Machine-learning estimates, not calculations

## cubic CdTe(111)B on hexagonal BN(0001)
estimated r²SCAN+rVV10 results
work per unit area to separate the interface into two free surfaces: 0.32 J m⁻²

## cubic Nb3Al2C(100) on TiSi2(010) (Cmcm)
estimated r²SCAN+rVV10 results
work per unit area to separate the interface into two free surfaces: 3.95 J m⁻²